Predictions of a model fitted to DFT for materials that may not exist (not calculations):

Task: estimate the ML-r2SCAN+rVV10 result for Na<sub>3</sub>Y<sub>3</sub>HfS<sub>8</sub> [P2<sub>1</sub>/c].
Answer: predicted bandgap volume deformation potential α<sub>V</sub> 2.28 eV

Q: What does ML-r2SCAN give for CsRb3Ru2F12 [P1]?
A: The predicted bandgap volume deformation potential α<sub>V</sub> is 0.14 eV.

Task: estimate the ML-r2SCAN result for BaLaCaNbO6 [F-43m].
Answer: predicted bandgap volume deformation potential α<sub>V</sub> -2.29 eV

Task: estimate the ML-r2SCAN+U result for Rb2AgBi2C2O9 [C2/m].
Answer: predicted bandgap volume deformation potential α<sub>V</sub> -0.47 eV

Task: estimate the ML-r2SCAN result for PrCd<sub>3</sub>P<sub>3</sub> [P6<sub>3</sub>/mmc] (remark: 4f levels left out).
Answer: predicted bandgap volume deformation potential α<sub>V</sub> 1.53 eV

Task: estimate the ML-r2SCAN result for Ca2SiO4 [Pnma].
Answer: predicted bandgap volume deformation potential α<sub>V</sub> -4.44 eV

Task: estimate the ML-r2SCAN result for Ca<sub>6</sub>RhGe<sub>2</sub>S<sub>14</sub> [P1].
Answer: predicted bandgap volume deformation potential α<sub>V</sub> 0.71 eV

Q: What does ML-r2SCAN+rVV10 give for olivine-type Ca<sub>2</sub>GeS<sub>4</sub>?
A: The predicted bandgap volume deformation potential α<sub>V</sub> is 0.23 eV.

Task: estimate the ML-r2SCAN result for cubic perovskite NaNbO<sub>3</sub>.
Answer: predicted bandgap volume deformation potential α<sub>V</sub> -2.17 eV

Task: estimate the ML-r2SCAN result for Sc<sub>4</sub>B<sub>2</sub>Te<sub>7</sub>S<sub>2</sub> [P2<sub>1</sub>/c].
Answer: predicted bandgap volume deformation potential α<sub>V</sub> 1.57 eV

Q: What does ML-r2SCAN give for GdZrSc2Ag5Se9 [P-31m]?
A: The predicted bandgap volume deformation potential α<sub>V</sub> is 2.17 eV.

Task: estimate the ML-r2SCAN+rVV10 result for GeH4LiN3 [P21/c].
Answer: predicted bandgap volume deformation potential α<sub>V</sub> -2.87 eV

Task: estimate the ML-r2SCAN result for SrCa<sub>3</sub>Si<sub>2</sub> [Pmc2<sub>1</sub>].
Answer: predicted bandgap volume deformation potential α<sub>V</sub> 1.61 eV

Q: What does ML-r2SCAN give for Sr<sub>6</sub>(AcP<sub>4</sub>O<sub>16</sub>)(PO<sub>4</sub>) [I-4c2]?
A: The predicted bandgap volume deformation potential α<sub>V</sub> is -5.26 eV.

Q: What does ML-r2SCAN give for Gd<sub>2</sub>CF<sub>2</sub> [P-3m1]?
A: The predicted bandgap volume deformation potential α<sub>V</sub> is 0.54 eV.

Task: estimate the ML-r2SCAN+rVV10 result for CsErS<sub>2</sub> [R-3m] (remark: 4f levels left out).
Answer: predicted bandgap volume deformation potential α<sub>V</sub> 2.19 eV

Task: estimate the ML-r2SCAN result for CsRb<sub>4</sub>K<sub>3</sub>F<sub>8</sub> [R-3m].
Answer: predicted bandgap volume deformation potential α<sub>V</sub> -4.03 eV

Task: estimate the ML-r2SCAN+rVV10 result for Mg3CdTe4 [P-4m2].
Answer: predicted bandgap volume deformation potential α<sub>V</sub> -3.84 eV

Task: estimate the ML-r2SCAN+U result for InCrWO<sub>6</sub> [P4<sub>2</sub>nm].
Answer: predicted bandgap volume deformation potential α<sub>V</sub> 1.85 eV

Q: What does ML-r2SCAN+U give for AgCoPdO4 [Imma]?
A: The predicted bandgap volume deformation potential α<sub>V</sub> is -0.39 eV.

Q: What does ML-r2SCAN+rVV10 give for C<sub>36</sub>H<sub>34</sub>N<sub>2</sub>MgPd<sub>6</sub> [P-1]?
A: The predicted bandgap volume deformation potential α<sub>V</sub> is 0.84 eV.

Q: What does ML-r2SCAN give for InPa<sub>3</sub>O<sub>9</sub> [P2<sub>1</sub>/m]?
A: The predicted bandgap volume deformation potential α<sub>V</sub> is -1.60 eV.

Task: estimate the ML-r2SCAN result for HoNaS<sub>2</sub> [P2<sub>1</sub>2<sub>1</sub>2<sub>1</sub>] (remark: 4f levels left out).
Answer: predicted bandgap volume deformation potential α<sub>V</sub> 2.05 eV

Task: estimate the ML-r2SCAN result for BaNb<sub>2</sub>O<sub>6</sub> [F222].
Answer: predicted bandgap volume deformation potential α<sub>V</sub> -0.62 eV

Task: estimate the ML-r2SCAN+rVV10 result for C<sub>7</sub>H<sub>5</sub>MnNO<sub>5</sub> [P2<sub>1</sub>/c].
Answer: predicted bandgap volume deformation potential α<sub>V</sub> 3.06 eV

Task: estimate the ML-r2SCAN+rVV10 result for Pd<sub>2</sub>P<sub>3</sub>S [C2/c].
Answer: predicted bandgap volume deformation potential α<sub>V</sub> 1.14 eV

Q: What does ML-r2SCAN give for Ca<sub>2</sub>InGaS<sub>5</sub> [Cmc2<sub>1</sub>]?
A: The predicted bandgap volume deformation potential α<sub>V</sub> is 0.33 eV.

Q: What does ML-r2SCAN+rVV10 give for AcInTe<sub>3</sub> [Ama2]?
A: The predicted bandgap volume deformation potential α<sub>V</sub> is 1.94 eV.

Task: estimate the ML-r2SCAN result for AlTl<sub>4</sub>In<sub>3</sub>Te<sub>8</sub> [Cm].
Answer: predicted bandgap volume deformation potential α<sub>V</sub> 2.82 eV

Q: What does ML-r2SCAN give for ZnMnCr4Se8 [P4/nbm]?
A: The predicted bandgap volume deformation potential α<sub>V</sub> is -0.30 eV.

Task: estimate the ML-r2SCAN+U result for Zr4O5N2 [P1].
Answer: predicted bandgap volume deformation potential α<sub>V</sub> -0.10 eV